ML-r²SCAN predicts that trigonal Ag6AuSc (P3_121, #152) has an interband contribution to ε_2 at 1.25 eV of 32.3.
ML-r²SCAN+rVV10 and r²SCAN gives tetragonal Cd4Te2SeO (I-42m, #121) a largest shear piezoelectric modulus d of 12.2 pC/N.
ML-r²SCAN gives V3Ge2 (P4/mbm) a density of 6.88 g/cm^3.
ML-r²SCAN gives DyFeIn (P-62m) an energy width ΔE of the hyperbolic window of 0.000 eV.